Learned estimates of DFT results for real and hypothetical materials (not simulated directly).

| Crystal | Method | Remark | Density [g/cm³] |
|---|---|---|---|
| a-La0.58Ca0.26Si0.16O1.13N0.21 | ML-r2SCAN+rVV10 | a learned potential made the glass | 5.15 |